# Surrogate-model predictions for known or invented materials (not calculations)

Within ML-r2SCAN, quasi-harmonic to first order, Re6Ra4O19 (#197) is found to have an average linear CTE at room temperature (r2SCAN) of 5.2 ×10⁻⁶ K⁻¹.
FeTc4C (#25) was studied in ML-r2SCAN, quasi-harmonic to first order, where its average linear CTE at room temperature (r2SCAN) equals 6.5 ×10⁻⁶ K⁻¹.